| formula | method | remark | n-type Schottky barrier [eV] |
|---|---|---|---|
| VPt3 on BAs(001) | ML-r²SCAN with HSE06 band edges | this method failed a lab check | 1.3 |
| N-terminated diamond (110) covered by ZrMo2 | ML-r²SCAN with HSE06 band edges | this method failed a lab check | 2.9 |
| 4H-SiC (0001) covered by Ag3Sb | ML-r²SCAN with HSE06 band edges | this method failed a lab check | 1.4 |
| germanium (001) covered by ruthenium dioxide | ML-r²SCAN with HSE06 band edges | this method failed a lab check | 0.5 |
| germanium (110) covered by ScZn | ML-r²SCAN with HSE06 band edges | this method failed a lab check | 0.4 |
| 6H-SiC (0001) covered by La3In | ML-r²SCAN with HSE06 band edges | this method failed a lab check | 0.9 |
| α-Ga2O3 (0001) covered by hafnium trialuminide | ML-r²SCAN with HSE06 band edges | this method failed a lab check | -0.1 |
| NiAs2 on F-terminated diamond(111) | ML-r²SCAN with HSE06 band edges | this method failed a lab check | 1.3 |
| AlGaSb2 (110) covered by MoIr | ML-r²SCAN with HSE06 band edges | this method failed a lab check | 0.4 |
| O-terminated diamond (110) covered by Ti2Ga3 | ML-r²SCAN with HSE06 band edges | this method failed a lab check | 3.2 |
| AlGaSb2 (001) covered by VNi2Ga | ML-r²SCAN with HSE06 band edges | this method failed a lab check | 0.4 |
| aluminum nitride (000-1) covered by vanadium digermanide | ML-r²SCAN with HSE06 band edges | this method failed a lab check | 2.5 |
| ErS on AlGaN2(10-10) | ML-r²SCAN with HSE06 band edges | this method failed a lab check; 4f levels left out | 1.6 |
| F-terminated diamond (111) covered by zirconium trialuminide | ML-r²SCAN with HSE06 band edges | this method failed a lab check | 0.5 |
| AlGaSb2 (001) covered by titanium monoboride | ML-r²SCAN with HSE06 band edges | this method failed a lab check | 0.5 |
| SiGe (001) covered by iridium ditelluride | ML-r²SCAN with HSE06 band edges | this method failed a lab check | 0.8 |